Estimates, from a fitted model

# ML-estimated band gap [electronvolts]; ML-estimated bulk modulus [gigapascals]; ML-estimated volume per atom [Å^3]
hexagonal GaN₀.₈As₀.₂ (P6₃mc, #186), 1.87 150 13.32
Sr₀.₉₉Ca₀.₀₁CuSF, 3.11 75 16.97
Ca6Sb6C2Se9O10, 1.89 38 20.9
Bi₂Pb₃S₅.₂Te₀.₈, 0.45 44 27.0
KTa2LaO7 (P4/mmm), 3.86 90 14.61
hexagonal GaTe₀.₅Se₀.₅ (P6̄m2, #187), 1.63 31 26.9
Ca₀.₉Sn₀.₁Se, 2.99 52 26.0
Ge₃N, 0.90 76 17.60
VSmS₄, 1.51 57 22.1
K₂Cd₃(B₄O₇)₄, 4.51 75 10.85
ScLiSe2, 2.17 48 20.8
Gd2Cr2Si2O5, 1.76 140 12.83
Eu₀.₀₈Gd₁.₉₂O₃, 5.39 130 15.75
CaLiFeO₃, 2.19 120 10.92
TlNbSe2O7, 3.64 33 15.84
AgP₃H₂O₉, 4.44 33 12.31